Values estimated by a neural network (not simulated directly)

When the (211) surface of orthorhombic Ca2Rh3Si5 (space group Ibam, #72) is calculated with ML-r2SCAN, the vacuum work function is 3.96 eV.